Approximate values from a learned model for known or invented materials (not first-principles results)

[ML-r2SCAN+rVV10] rhombohedral NaTmS2(0001) with a TaN(10-10) (P-6m2) overlayer: interface dipole barrier = 1.98 eV
[ML-r2SCAN+rVV10] cubic Ge(111) with an orthorhombic AgCuS(010) overlayer: interface dipole barrier = 0.31 eV
[ML-r2SCAN+rVV10] cubic CaS(100) with a monoclinic HfSe3(001) overlayer: interface dipole barrier = 0.16 eV
[ML-r2SCAN+rVV10] Pnma BaBr2(001) on P42/mnm NiF2(101): interface dipole barrier = -1.11 eV
[ML-r2SCAN+rVV10] orthorhombic CaZrO3(100) with a hexagonal WSe2(0001) overlayer: interface dipole barrier = -0.10 eV
[ML-r2SCAN+rVV10] monoclinic Ta2O5(100) with a cubic K2Se(110) overlayer: interface dipole barrier = -1.90 eV
[ML-r2SCAN+rVV10] cubic La2Hf2O7(110) with a cubic SrF2(111) overlayer: interface dipole barrier = 0.00 eV
[ML-r2SCAN+rVV10] orthorhombic CsCuO(100) with a tetragonal Rb2HgO2(110) overlayer: interface dipole barrier = -0.04 eV
[ML-r2SCAN+rVV10] cubic PbS(110) with a CuPdTe2(110) (I-42d) overlayer: interface dipole barrier = 0.69 eV
[ML-r2SCAN+rVV10] P2/c InNbO4(010) on Fddd RuAl2(001): interface dipole barrier = -0.37 eV
[ML-r2SCAN+rVV10] tetragonal AlInAs2(112) [zincblende (110)] with a rhombohedral RbErO2(0001) overlayer: interface dipole barrier = -2.72 eV
[ML-r2SCAN+rVV10] orthorhombic SrCaGe(001) with a half-Heusler TmNiSb(110) overlayer: interface dipole barrier = 1.40 eV
[ML-r2SCAN+rVV10] tetragonal SnO2(110) with a cubic KCl(100) overlayer: interface dipole barrier = -1.85 eV
[ML-r2SCAN+rVV10] chalcopyrite CuAlTe2(001) with a rhombohedral Ca2AsI(10-14) overlayer: interface dipole barrier = -1.36 eV
[ML-r2SCAN+rVV10] Pm-3m BaMoO3(100) on R-3c Ga2O3(01-12): interface dipole barrier = -1.12 eV
[ML-r2SCAN+rVV10] cubic CuCl(110) with a CrSi2-type NbGe2(0001) overlayer: interface dipole barrier = -0.60 eV
[ML-r2SCAN+rVV10] orthorhombic Ca3VN3(100) with a tetragonal ZrH2(101) overlayer: interface dipole barrier = 2.08 eV
[ML-r2SCAN+rVV10] cubic GeTe(110) with a cubic SrO(100) overlayer: interface dipole barrier = -1.76 eV
[ML-r2SCAN+rVV10] cubic CaS(100) with a cubic Li2Se(110) overlayer: interface dipole barrier = 0.58 eV
[ML-r2SCAN+rVV10] cubic SrZrO3(100) with a cubic RbF(100) overlayer: interface dipole barrier = -1.96 eV
[ML-r2SCAN+rVV10] Pm-3m MgPd(110) on Imm2 SrSi6N8(010): interface dipole barrier = -0.86 eV
[ML-r2SCAN+rVV10] R-3m Bi(01-15) on Pbcn BiVO4(010): interface dipole barrier = -0.89 eV
[ML-r2SCAN+rVV10] Pmc21 InGaN2(010) [wurtzite (10-10)] on P63/mmc Li3P(0001): interface dipole barrier = 1.79 eV
[ML-r2SCAN+rVV10] tetragonal BaTiO3(210) with a hexagonal Ru(0001) overlayer: interface dipole barrier = 1.64 eV